# A fitted model's guesses for known or invented materials (not first-principles results)

According to ML-r2SCAN+rVV10, a-Al₀.₅₉Si₀.₂₂Ba₀.₁₉O₀.₈₅N₀.₄₄ (remark: a learned potential made the glass) has a density of 3.6 g/cm³. According to ML-r2SCAN+rVV10, a-HfO₂–Y₂O₃ (99 mol% HfO₂, 1 mol% Y₂O₃) (remark: a learned potential made the glass) has a density of 9.5 g/cm³. At the ML-r2SCAN+rVV10 level, amorphous Mo58Nb31Si11 oxide (remark: a learned potential made the glass) shows a density of 4.1 g/cm³. According to ML-r2SCAN+rVV10, a-SiO₂–P₂O₅–Al₂O₃ (92.5 mol% SiO₂, 5.4 mol% P₂O₅, 2.2 mol% Al₂O₃) (remark: a learned potential made the glass) has a density of 2.2 g/cm³.